TiNb4Bi4F6 (P1)
functional: ML-r²SCAN
density of states effective mass of holes: 3.12 mₑ

Ba<sub>3</sub>BPO<sub>7</sub> (No. 64)
functional: ML-r2SCAN+rVV10
density of states effective mass of holes: 5.4 mₑ

MnFe<sub>2</sub>Cu<sub>2</sub>GeO<sub>8</sub> (No. 2)
functional: ML-r²SCAN
density of states effective mass of holes: 6.2 mₑ

Sc3SbS6 (Cmc21)
functional: ML-r²SCAN
density of states effective mass of holes: 1.64 mₑ

K₂GeCdF₆ (Fm3̄m, #225)
functional: ML-r²SCAN
density of states effective mass of holes: 3.01 mₑ

LiTl(IO<sub>3</sub>)<sub>4</sub> (No. 216)
functional: ML-r2SCAN+rVV10
density of states effective mass of holes: 12.4 mₑ

BaCu<sub>2</sub>Sn<sub>2</sub>S<sub>2</sub>O<sub>4</sub> (No. 166)
functional: ML-r²SCAN
density of states effective mass of holes: 6.5 mₑ

Mn<sub>2</sub>VCl<sub>6</sub> (No. 12)
functional: ML-r2SCAN+U+rVV10
density of states effective mass of holes: 10.8 mₑ

La<sub>4</sub>Sb<sub>2</sub>Te<sub>8</sub>Se (No. 4)
functional: ML-r2SCAN+rVV10
density of states effective mass of holes: 1.40 mₑ

MnBiSe2Br (C2/m)
functional: ML-r2SCAN+rVV10
density of states effective mass of holes: 2.14 mₑ

Sr3O2F2 (C2/m)
functional: ML-r2SCAN+rVV10
density of states effective mass of holes: 10.6 mₑ

ordered Rb<sub>0.5</sub>Li<sub>1.5</sub>TiO<sub>3</sub> (No. 12)
functional: ML-r²SCAN
density of states effective mass of holes: 4.4 mₑ

KSnN (No. 186)
functional: ML-r2SCAN+rVV10
density of states effective mass of holes: 3.43 mₑ

GaGd3O4Br4 (Amm2)
functional: ML-r2SCAN+rVV10
density of states effective mass of holes: 3.25 mₑ

Na₂LuSO₄(PO₄) (Ibca)
functional: ML-r²SCAN
density of states effective mass of holes: 15.0 mₑ

ordered CaTe<sub>0.25</sub>Se<sub>0.75</sub> (No. 87)
functional: ML-r2SCAN+rVV10
density of states effective mass of holes: 1.07 mₑ

LiScGe2O6 (P21/c)
functional: ML-r²SCAN
density of states effective mass of holes: 7.0 mₑ

ZnCdP<sub>2</sub>O<sub>7</sub> (No. 5)
functional: ML-r²SCAN
density of states effective mass of holes: 3.46 mₑ

Rb<sub>3</sub>KVCl<sub>6</sub> (No. 167)
functional: ML-r2SCAN+U+rVV10
density of states effective mass of holes: 21.7 mₑ

C<sub>13</sub>H<sub>16</sub>FN<sub>5</sub>O<sub>2</sub>B<sub>2</sub> (No. 2)
functional: ML-r2SCAN+rVV10
density of states effective mass of holes: 8.8 mₑ

C15H10ClFO (P-1)
functional: ML-r2SCAN+rVV10
density of states effective mass of holes: 7.5 mₑ

CaMg<sub>5</sub>N<sub>4</sub> (No. 194)
functional: ML-r²SCAN
density of states effective mass of holes: 2.91 mₑ

BaGaH<sub>5</sub> (No. 31)
functional: ML-r²SCAN
density of states effective mass of holes: 1.70 mₑ

Tl2HgPSe4 (I-42m)
functional: ML-r2SCAN+rVV10
density of states effective mass of holes: 1.39 mₑ

BiCoO<sub>3</sub> (No. 160)
functional: ML-r2SCAN+U
density of states effective mass of holes: 4.8 mₑ

Li3CeNp2S6 (C2/m)
functional: ML-r²SCAN
density of states effective mass of holes: 12.9 mₑ

CaSc<sub>3</sub>Fe<sub>3</sub>O<sub>9</sub> (No. 5)
functional: ML-r2SCAN+U
density of states effective mass of holes: 13.8 mₑ

RaSrBi<sub>2</sub>O<sub>6</sub> (No. 4)
functional: ML-r²SCAN
density of states effective mass of holes: 1.87 mₑ

Li<sub>2</sub>TcCl<sub>2</sub>Br<sub>4</sub> (No. 12)
functional: ML-r2SCAN+rVV10
density of states effective mass of holes: 3.52 mₑ

C<sub>8</sub>H<sub>16</sub>I<sub>2</sub>S<sub>2</sub>Se (No. 15)
functional: ML-r2SCAN+rVV10
density of states effective mass of holes: 8.5 mₑ

ClF·HF (P21/m)
functional: ML-r²SCAN
density of states effective mass of holes: 7.3 mₑ

Sr<sub>2</sub>MgAsP (No. 36)
functional: ML-r2SCAN+rVV10
density of states effective mass of holes: 1.01 mₑ